Approximate values from a learned model for real and hypothetical materials

monoclinic Ba$_{3}$In$_{2}$P$_{4}$ [C2/c], Cd substitutional on Ba
functional: ML-hybrid DFT (HSE06)
remark: further charges may be stable
charge-state transition level (0/1-) referenced to the VBM: 1.44 eV

BaW3 [Pmm2]
functional: ML-r²SCAN+rVV10
unscreened plasma frequency: 3.56 eV

(101)-oriented tetragonal MnRh surface [P4/nmm]
functional: ML-DFT (r2SCAN)
surface energy per unit area: 2.07 J/m²

Sr2ZnI6 [C2/m], (131) surface
functional: ML-DFT (r2SCAN)
ionisation energy: 6.44 eV

3R-MnTe$_{2}$ bilayer
functional: ML-r²SCAN+rVV10
remark: this method failed a lab check
work of separation: 0.384 J/m²

trigonal SrSb$_{2}$O$_{6}$(11$\bar{2}$0) contacted by B2 LiTl(110)
functional: ML-r²SCAN+rVV10 with HSE06 band edges
remark: this method failed a lab check
electron Schottky barrier: 0.62 eV

cubic Ba$_{2}$GaTaO$_{6}$ [Fm$\bar{3}$m], one gallium and one tantalum atom with their lattice sites swapped, charge: 0
functional: ML-DFT (r2SCAN)
total energy change on exchanging the positions of two nearby atoms: 1.04 eV

(100)-oriented monoclinic Y$_{2}$CrMoO$_{6}$ surface [C2/c], from the bulk band edges
functional: ML-hybrid DFT (HSE06)
ionisation energy: 4.22 eV

non-crystalline Si$_{0.67}$Zr$_{0.21}$Ti$_{0.12}$O$_{1.172}$N$_{0.552}$
functional: an ML model of a learned potential
density ρ: 3.28 g/cc

(10$\bar{1}$0)-oriented hexagonal LaPd$_{2}$Mg$_{3}$ surface [P6/mmm]
functional: ML-DFT (r2SCAN)
energy of carbon adsorption with the regularized-restored SCAN (r²SCAN) functional: 2.25 eV

(001)-oriented monoclinic CuBH$_{4}$·H$_{2}$O surface [P2$_{1}$/c], from the bulk band edges
functional: ML-hybrid DFT (HSE06)
ionisation energy: 6.40 eV

trigonal Ag$_{2}$HfTeO$_{6}$ [P$\bar{3}$1c]
functional: ML-DFT (r2SCAN)
conduction-band effective mass: 0.39 m_e